Estimated by a model fitted to DFT

## cubic YB₁₂(110) on cubic YH₂(110)
estimated r²SCAN+rVV10 results
separation work: 3.12 J/m2

## Hf-ended SrHfO₃(101) (orthorhombic perovskite type)–Cd(0001) interface
estimated r²SCAN+rVV10 results
remark: this method failed a lab check: a work of adhesion's change between two substrates
ideal work of separation (W_sep): 0.69 J/m2